Task: estimate the ML-r2SCAN result for FeAl2Ge [Cmcm].
Answer: reflectance (633 nm) 55.6 %